{"formula": "CuBa4", "sg": "I4/m", "xc": "ML-r2SCAN meta-GGA", "incompressibility [GPa]": 10.6}
{"formula": "NbTa5C3", "sg": "C2/m", "case": "(2 0 -1) surface", "xc": "ML-r2SCAN meta-GGA", "surface energy γ [J/m2]": 2.87}
{"formula": "P63/mmc MoSe2(0001) on Fm-3m CoSi2(111), fit 3", "xc": "ML-r2SCAN+rVV10", "remark": "this method failed a lab check", "work of separation [J/m2]": 0.44}
{"formula": "Ru7Co3Al6Mg12Hf4", "sg": "P-3m1", "case": "(0001) surface", "xc": "ML-r2SCAN meta-GGA", "surface energy γ [J/m2]": 1.12}
{"formula": "a-Al0.51Hf0.36Zn0.13O1.615", "xc": "ML-r2SCAN+rVV10", "remark": "a learned potential made the glass", "energy of formation ΔEf [eV per atom]": -3.27}
{"formula": "Zr3In", "sg": "P63/mmc", "case": "(10-10) surface", "xc": "ML-r2SCAN meta-GGA", "surface energy γ [J/m2]": 1.64}
{"formula": "spinel Rh2MnO4", "case": "Va_O^{0} defect, O-rich", "xc": "ML-r2SCAN meta-GGA", "E_f [eV]": 3.50}
{"formula": "R-3m Ge4As2Te7(0001) on I41/amd TiO2(101)", "xc": "ML-r2SCAN+rVV10 with HSE06 band edges", "valence band lineup (film measured from the substrate) [eV]": 3.41}
{"formula": "ZnGeO3", "sg": "R-3", "case": "F_O defect", "xc": "ML-HSE06 hybrid DFT", "remark": "further charges may be stable", "trap level Et − Ev (+/0) [eV]": 4.45}
{"formula": "MgCdAs4", "sg": "P21/c", "xc": "ML-HSEsol", "remark": "without LO-TO splitting", "highest optical phonon frequency at Γ [cm⁻¹]": 299}
{"formula": "SnGe2O6", "sg": "Pbcn", "xc": "ML-r2SCAN meta-GGA", "formation energy [eV per atom]": -1.81}
{"formula": "Zr5La12Si3Te14As3", "sg": "P4mm", "xc": "ML-r2SCAN+rVV10", "estimated energy band gap [eV]": 0.00}
{"formula": "AgCu3Yb2Ge4", "sg": "P-4m2", "xc": "ML-r2SCAN meta-GGA", "incompressibility [GPa]": 92}
{"formula": "Pb(001)/ZnWO4(010) (wolframite type) stack", "xc": "ML-r2SCAN+rVV10", "remark": "this method failed a lab check", "work of separation [J/m2]": 0.39}
{"formula": "monolayer Bi2Se3 on Ag(100)", "xc": "ML-r2SCAN+rVV10", "rigid work of separation [J/m2]": 0.83}
{"formula": "Al6Mg5O14", "sg": "Pmma", "case": "carriers: electrons", "xc": "ML-HSE06 with spin-orbit coupling where it matters, over all directions", "CBM effective mass [m_e]": 0.43}
{"formula": "Cr2Tl2O7", "sg": "P-1", "xc": "ML-r2SCANh", "remark": "without LO-TO splitting", "highest optical phonon frequency at Γ [cm⁻¹]": 1001}
{"formula": "crystalline Hf3WC4 on top of a-SiO2", "xc": "ML-r2SCAN meta-GGA", "remark": "a learned potential made the glass", "unrelaxed work of adhesion [J/m2]": 1.07}
{"formula": "Mg4Pd2Au3", "sg": "C2/m", "xc": "ML-r2SCAN meta-GGA", "plasma energy ħω_p [eV]": 6.59}
{"formula": "In2Te3", "sg": "Imm2", "case": "In_Te defect, in the growth that favours it most", "xc": "ML-r2SCAN with HSE06 band edges", "remark": "further charges may be stable", "formation energy with the Fermi level at midgap [eV]": 1.34}
{"formula": "GaP1−xSbx (x = 0.8125)–MgSe heterointerface (substrate: GaSb(001))", "xc": "ML-HSE06 + SOC", "remark": "this method failed a lab check", "conduction band lineup (second layer measured from the first layer) [eV]": 0.48}
{"formula": "Pt(001)/Al-terminated Ti3AlC2(0001) (312 MAX type) stack", "xc": "ML-r2SCAN+rVV10", "remark": "this method failed a lab check", "work of separation [J/m2]": 5.21}
{"formula": "TiHf5C6", "sg": "C2/m", "xc": "ML-r2SCAN meta-GGA", "plasma energy ħω_p [eV]": 3.59}
{"formula": "TiSe2/1L phosphorene junction", "xc": "ML-r2SCAN+rVV10", "rigid work of separation [J/m2]": 0.29}